Machine-learning estimates, not calculations

Calculations on a defect pair of a lithium interstitial and an yttrium-on-titanium substitution (Li_i–Y_Ti) in rutile (titanium dioxide) with ML-HSE06 hybrid DFT yield a binding energy (positive if they attract) (Y_Ti(+1) + Li_i(+1) → Y_Ti–Li_i(+2)) of 0.05 eV.

With estimated HSE06 hybrid DFT, we obtain for a defect pair of a sodium-on-molybdenum substitution and a germanium-on-molybdenum substitution (Na_Mo–Ge_Mo) in 2H-molybdenum disulfide a binding energy (positive if they attract) (Fermi level at mid-gap) of 0.5 eV.